Estimates for ideal, clean interfaces

We ran ML-predicted r2SCAN+rVV10 on F$\bar{4}$3m AlSb(110) covered by R$\bar{3}$ CrBr$_3$(0001) and found that its work of interfacial separation is 0.2 J/m².
We ran ML-predicted r2SCAN+rVV10 on P4$_2$/mnm MgH$_2$(100) covered by Fm$\bar{3}$m BaF$_2$(110) and found that its work of interfacial separation is 0.7 J/m².
When P6$_3$/mmc Be(0001) covered by Pm$\bar{3}$m Pd$_3$Sn(100) is calculated with ML-predicted r2SCAN+rVV10, the work of interfacial separation is 4.1 J/m².
We ran ML-predicted r2SCAN+rVV10 on Imm2 Cu$_2$SnTe$_3$(101) covered by P6/mmm LaCu$_2$(0001) and found that its work of interfacial separation is 1.7 J/m².
We ran ML-predicted r2SCAN+rVV10 on P6$_3$mc MgTe(10$\bar{1}$0) covered by R$\bar{3}$m RbDyO$_2$(10$\bar{1}$4) and found that its work of interfacial separation is 0.8 J/m².
We ran ML-predicted r2SCAN+rVV10 on I4/mmm Pt$_2$Si(112) covered by P4$_2$/mnm TaO$_2$(110) and found that its work of interfacial separation is 1.5 J/m².
We ran ML-predicted r2SCAN+rVV10 on Fm$\bar{3}$m CoSi$_2$(111) covered by I4$_1$md NbP(001) and found that its work of interfacial separation is 4.3 J/m².
We ran ML-predicted r2SCAN+rVV10 on Fm$\bar{3}$m Ir(111) covered by R$\bar{3}$m PtCoO$_2$(0001) and found that its work of interfacial separation is 6 J/m².
We ran ML-predicted r2SCAN+rVV10 on P$\bar{3}$m1 CaCd$_2$As$_2$(0001) covered by Pm$\bar{3}$m Ni$_3$Ge(111) (remark: this method failed a lab check: work of separation) and found that its work of interfacial separation is 1.6 J/m².
When I4/mcm V$_5$Si$_3$(110) covered by P6/mmm LaZn$_5$(0001) is calculated with ML-predicted r2SCAN+rVV10, the work of interfacial separation is 3.4 J/m².
When F$\bar{4}$3m CuI(111)A covered by Fddd TiGe$_2$(001) is calculated with ML-predicted r2SCAN+rVV10 (remark: this method failed a lab check: work of separation), the work of interfacial separation is 0.8 J/m².
We ran ML-predicted r2SCAN+rVV10 on F$\bar{4}$3m InP(110) covered by Fm$\bar{3}$m TaC(100) (remark: this method failed a lab check: work of separation) and found that its work of interfacial separation is 0.9 J/m².
We ran ML-predicted r2SCAN+rVV10 on Ni(001) on SrSnO3(001) (orthorhombic perovskite structure) (remark: this method failed a lab check: a work of adhesion's change between two substrates) and found that its work of separation (WoS) is 2.3 J/m².
We ran ML-predicted r2SCAN+rVV10 on Pbca PdS$_2$(001) covered by Fd$\bar{3}$m C(100) and found that its work of interfacial separation is 2 J/m².
When P$\bar{3}$m1 SrMg$_2$Sb$_2$(0001) covered by I4/mcm Zr$_2$Ni(110) is calculated with ML-predicted r2SCAN+rVV10 (remark: this method failed a lab check: work of separation), the work of interfacial separation is 1.9 J/m².
When Sr(001) in contact with rhombohedral oxyfluoride-type YOF(0001) is calculated with ML-predicted r2SCAN+rVV10 (remark: this method failed a lab check: a work of adhesion's change between two substrates), the work of separation (WoS) is 0.5 J/m².
When P$\bar{3}$m1 MgBr$_2$(0001) covered by Fdd2 Au$_2$O$_3$(100) is calculated with ML-predicted r2SCAN+rVV10, the work of interfacial separation is 0.3 J/m².
We ran ML-predicted r2SCAN+rVV10 on Cmcm ZrGe$_2$(001) covered by P6/mmm ThNi$_2$(10$\bar{1}$1) and found that its work of interfacial separation is 2.6 J/m².
When P3$_1$21 IrGe$_4$(10$\bar{1}$0) covered by I4$_1$/amd YSi$_2$(001) is calculated with ML-predicted r2SCAN+rVV10, the work of interfacial separation is 1.9 J/m².
When Fm-3m Ir2P(110) on R-3 TiNb3O6(10-11) is calculated with ML-predicted r2SCAN+rVV10 (remark: this method failed a lab check: work of separation), the work of interfacial separation is 1.4 J/m².
We ran ML-predicted r2SCAN+rVV10 on I$\bar{4}$2d CuAlSe$_2$(103) covered by F$\bar{4}$3m ZnSe(110) and found that its work of interfacial separation is 0.4 J/m².
We ran ML-predicted r2SCAN+rVV10 on Pm$\bar{3}$m RuAl(110) covered by P6$_3$/mmc Zr$_3$Al$_3$C$_5$(0001) and found that its work of interfacial separation is 3.4 J/m².
We ran ML-predicted r2SCAN+rVV10 on Cmmm Nb$_5$B$_6$(010) covered by Fm$\bar{3}$m PmPo(100) and found that its work of interfacial separation is 2.6 J/m².
When Pnnm FeAs$_2$(010) covered by P$\bar{3}$1m SrSb$_2$O$_6$(10$\bar{1}$1) is calculated with ML-predicted r2SCAN+rVV10, the work of interfacial separation is 1 J/m².